# Estimates from a network trained on simulations for possibly hypothetical materials (not calculations)

Calculations on a ZnS(110) (F4̄3m)/SrBiO₃(010) (P2₁/c) stack with ML-r2SCAN+rVV10 with HSE06 band edges yield a VBO (ZnS − SrBiO₃) of -0.31 eV.
Calculations on Fm-3m KCl(100) on P4mm BaTiO3(100) with ML-r2SCAN+rVV10 with HSE06 band edges yield a VBO (KCl − BaTiO₃) of -0.36 eV.
With ML-r2SCAN+rVV10 with HSE06 band edges, we obtain for Fm-3m KF(100) on Pca21 HfO2(100), fit 2 a VBO (KF − HfO₂) of -1.76 eV.
Calculations on a Si₃Ge(110) (P4̄m2) [diamond structure (100)]/HgCdO₂(111̄) (C2/m) stack with ML-r2SCAN+rVV10 with HSE06 band edges yield a VBO (Si₃Ge − HgCdO₂) of 1.37 eV.
With ML-r2SCAN+rVV10 with HSE06 band edges, we obtain for a Li₂CN₂(101) (I4/mmm)/InSe(0001) (P6̄m2) stack a VBO (Li₂CN₂ − InSe) of 0.38 eV.
Calculations on a NiSi₃P₄(102) (I4̄2m)/InP(110) (F4̄3m) stack with ML-r2SCAN+rVV10 with HSE06 band edges yield a VBO (NiSi₃P₄ − InP) of 0.73 eV.
With ML-r2SCAN+rVV10 with HSE06 band edges, we obtain for a BaSnF₆(101̄0) (R3̄)/MgGeAs₂(100) (I4̄2d) stack a VBO (BaSnF₆ − MgGeAs₂) of -6.33 eV.
Calculations on a LaAlO₃(011̄2) (R3̄c)/GaAs(110) (F4̄3m) stack with ML-r2SCAN+rVV10 with HSE06 band edges yield a VBO (LaAlO₃ − GaAs) of -2.65 eV.
Calculations on a CaTe(100) (Fm3̄m)/HfO₂(111) (Fm3̄m) stack, lattice match 2 with ML-r2SCAN+rVV10 with HSE06 band edges yield a VBO (CaTe − HfO₂) of 3.32 eV.
Calculations on an InP(110) (F4̄3m)/SrAu₂O₄(110) (I4₁/a) stack with ML-r2SCAN+rVV10 with HSE06 band edges yield a VBO (InP − SrAu₂O₄) of 1.27 eV.
Calculations on a KNbO₃(010) (Amm2)/BAs(110) (F4̄3m) stack with ML-r2SCAN+rVV10 with HSE06 band edges yield a VBO (KNbO₃ − BAs) of -3.35 eV.
With ML-r2SCAN+rVV10 with HSE06 band edges, we obtain for a B₄C(010) (Cm)/Ca₂AsI(101̄4) (R3̄m) stack a VBO (B₄C − Ca₂AsI) of -0.69 eV.
Calculations on a SrSe(100) (Fm3̄m)/GdInO₃(101̄0) (P6₃cm) stack with ML-r2SCAN+rVV10 with HSE06 band edges (remark: 4f levels left out) yield a VBO (SrSe − GdInO₃) of 1.74 eV.
With ML-r2SCAN+rVV10 with HSE06 band edges, we obtain for a GaSb(110) (F4̄3m)/PtS(101) (P4₂/mmc) stack a VBO (GaSb − PtS) of 0.70 eV.
Calculations on a La₂Si₂O₇(011) (P2₁/c)/CuInS₂(110) (I4̄2d) stack with ML-r2SCAN+rVV10 with HSE06 band edges yield a VBO (La₂Si₂O₇ − CuInS₂) of -2.25 eV.
With ML-r2SCAN+rVV10 with HSE06 band edges, we obtain for a PtO₂(010) (Pnnm)/KInTe₂(211) (I4/mcm) stack a VBO (PtO₂ − KInTe₂) of -0.60 eV.
Calculations on a NiO(100) (Fm3̄m)/Si(111) (Fd3̄m) stack with ML-r2SCAN+rVV10 with HSE06 band edges yield a VBO (NiO − Si) of -1.64 eV.
Calculations on a Na₂O(110) (Fm3̄m)/TiO₂(110) (P4₂/mnm) stack with ML-r2SCAN+rVV10 with HSE06 band edges yield a VBO (Na₂O − TiO₂) of 0.50 eV.
With ML-r2SCAN+rVV10 with HSE06 band edges, we obtain for an Ag₂ZnSnS₄(001) (I4̄2m)/Ba₂SnO₄(001) (I4/mmm) stack, lattice match 2 a VBO (Ag₂ZnSnS₄ − Ba₂SnO₄) of 0.92 eV.
With ML-r2SCAN+rVV10 with HSE06 band edges, we obtain for a GaSe(0001) (P6̄m2)/CdSe(101̄0) (P6₃mc) stack a VBO (GaSe − CdSe) of 0.56 eV.
Calculations on a SrIn₂O₄(001) (Pnma)/ZrO₂(001) (P4₂/nmc) stack with ML-r2SCAN+rVV10 with HSE06 band edges yield a VBO (SrIn₂O₄ − ZrO₂) of 0.58 eV.
With ML-r2SCAN+rVV10 with HSE06 band edges, we obtain for a Ca₄As₂O(001) (I4/mmm)/SnSe(010) (Cmcm) stack, lattice match 2 a VBO (Ca₄As₂O − SnSe) of -0.26 eV.
With ML-r2SCAN+rVV10 with HSE06 band edges, we obtain for an AlAs(110) (F4̄3m)/LaCuO₂(011̄2) (R3̄m) stack a VBO (AlAs − LaCuO₂) of 1.41 eV.
With ML-r2SCAN+rVV10 with HSE06 band edges, we obtain for an InNbO₄(010) (P2/c)/BN(0001) (P6₃/mmc) stack, lattice match 2 a VBO (InNbO₄ − BN) of -1.18 eV.